Machine-learning estimates, not calculations

Q: What does ML-r2SCAN+rVV10 give for Fd-3m LiZn(100) on Fd-3m ZnRh2O4(100) (remark: this method failed a lab check: work of separation)?
A: The work of interfacial separation is 3.56 J m-2.

Task: estimate the ML-r2SCAN+rVV10 result for Pm-3m LaSn3(110) on Pm-3m HoTl(100).
Answer: work of interfacial separation 2.33 J m-2

Q: What does ML-r2SCAN+rVV10 give for PrOI(001) with a TiO₂(100) (P4₂/mnm) overlayer?
A: The work of interfacial separation is 0.22 J m-2.

Task: estimate the ML-r2SCAN+rVV10 result for V₃B₄(001) with a W₂B(211) overlayer.
Answer: work of interfacial separation 5.3 J m-2

Task: estimate the ML-r2SCAN+rVV10 result for Fm-3m KCl(100) on Fm-3m CoO(100).
Answer: work of interfacial separation 0.5 J m-2

Task: estimate the ML-r2SCAN+rVV10 result for Pt₂Ge(11-21) with a ZrSi(001) overlayer.
Answer: work of interfacial separation 3.95 J m-2

Task: estimate the ML-r2SCAN+rVV10 result for Pnma TiB(001) on Im-3m Li(110).
Answer: work of interfacial separation 2.09 J m-2

Q: What does ML-r2SCAN+rVV10 give for Fm-3m Al(111) on Fm-3m Cs2PtCl6(110) (remark: this method failed a lab check: work of separation)?
A: The work of interfacial separation is 0.38 J m-2.

Task: estimate the ML-r2SCAN+rVV10 result for HfSe₂(0001) with an InGaSb₂(001) [zincblende (100)] overlayer.
Answer: work of interfacial separation 0.31 J m-2

Q: What does ML-r2SCAN+rVV10 give for MgSiN₂(100) with a ZrN(100) overlayer (remark: this method failed a lab check: work of separation)?
A: The work of interfacial separation is 1.83 J m-2.

Task: estimate the ML-r2SCAN+rVV10 result for Pm-3m TmMg(100) on Pm-3m MgPd(100).
Answer: work of interfacial separation 3.29 J m-2

Task: estimate the ML-r2SCAN+rVV10 result for AgInSe₂(110) with a Xe(110) overlayer.
Answer: work of interfacial separation 0.22 J m-2

Q: What does ML-r2SCAN+rVV10 give for a film of Sc(0001) on Na₂O(111) (remark: this method failed a lab check: a work of adhesion's change between two substrates)?
A: The work of separation (WoS) is 0.6 J m-2.

Task: estimate the ML-r2SCAN+rVV10 result for BaMg₂P₂(10-11) with a TiC(100) overlayer (remark: this method failed a lab check: work of separation).
Answer: work of interfacial separation 0.71 J m-2

Q: What does ML-r2SCAN+rVV10 give for Pd₃Sn(111) with a LaH₂(110) overlayer?
A: The work of interfacial separation is 1.88 J m-2.

Task: estimate the ML-r2SCAN+rVV10 result for PtGe(101) with a CuAl₂(110) overlayer.
Answer: work of interfacial separation 2.64 J m-2

Task: estimate the ML-r2SCAN+rVV10 result for ZnGa₂O₄(110) with a LaSn₃(110) overlayer (remark: this method failed a lab check: work of separation).
Answer: work of interfacial separation 1.5 J m-2

Q: What does ML-r2SCAN+rVV10 give for P63/mmc Os(0001) on Im-3m Nb(110)?
A: The work of interfacial separation is 5.69 J m-2.

Task: estimate the ML-r2SCAN+rVV10 result for Mo(110) on PtCoO2(11−20) (delafossite structure) (remark: this method has passed no lab check, and failed one on pairs that react).
Answer: work of separation (WoS) 3.88 J m-2

Task: estimate the ML-r2SCAN+rVV10 result for Ni(111) on NiSi2(110) (fluorite structure) (remark: this method has passed no lab check, and failed one on pairs that react).
Answer: work of separation (WoS) 4.08 J m-2

Q: What does ML-r2SCAN+rVV10 give for P63/mmc Cr2AlC(0001) on F-43m InP(111)B (remark: this method failed a lab check: work of separation)?
A: The work of interfacial separation is 3.65 J m-2.

Task: estimate the ML-r2SCAN+rVV10 result for V₃Sb(110) with a Pd₂B(110) overlayer.
Answer: work of interfacial separation 4.14 J m-2

Task: estimate the ML-r2SCAN+rVV10 result for NiB(010) with a NiMnSb(111) overlayer.
Answer: work of interfacial separation 3.08 J m-2

Task: estimate the ML-r2SCAN+rVV10 result for Co₂FeSi(110) with a NbRh₃(100) overlayer.
Answer: work of interfacial separation 4.91 J m-2